CuBO₅I (space group Pnma, No. 62) by ML-r2SCAN and HSE06 -> ΣI_IR 6754 km/mol
Y2Al3In6O17 (space group P3) by ML-r²SCAN -> ΣI_IR 21606 km/mol
Sr2NBr (space group R-3m) by ML-r2SCAN+rVV10 and r2SCAN -> ΣI_IR 2375 km/mol
Mg5CoO6 (space group C2/m) by ML-r2SCAN+U and HSE06 -> ΣI_IR 7203 km/mol
C12H28Cs2MgN12O22 (space group P-1) by ML-r²SCAN -> ΣI_IR 42692 km/mol
Ag2InAlSe4 (space group I-4) by ML-r2SCAN+rVV10 and r2SCAN -> ΣI_IR 1580 km/mol
B3TaO7 (space group P-1) by ML-r²SCAN -> ΣI_IR 14377 km/mol
Ga6Fe2Te8Se3 (space group C2/m) by ML-r2SCAN+rVV10 and r2SCAN -> ΣI_IR 2733 km/mol
Ba2Sr3Sb4 (space group P21/c) by ML-r2SCAN+rVV10 and r2SCAN -> ΣI_IR 1579 km/mol
Hg₂CuCdTmTe₅ (space group Cc, No. 9) by ML-r2SCAN+rVV10 and r2SCAN -> ΣI_IR 1219 km/mol
BaNpO4 (space group Pbcm) by ML-r2SCAN+U and HSE06 -> ΣI_IR 5345 km/mol
CrCo₃O₃F₃ (space group R3, No. 146) by ML-r²SCAN -> ΣI_IR 4630 km/mol
Ga₃InS₄ (space group P2₁/m, No. 11) by ML-r2SCAN+rVV10 and r2SCAN -> ΣI_IR 2238 km/mol
SbAgOS (space group P2₁, No. 4) by ML-r²SCAN -> ΣI_IR 2076 km/mol
K2FeCoO4 (space group I4/mmm) by ML-r2SCAN+U and HSE06 -> ΣI_IR 4720 km/mol
Ba4TiIn2P2Cl2O13 (space group P21/m) by ML-r²SCAN -> ΣI_IR 16549 km/mol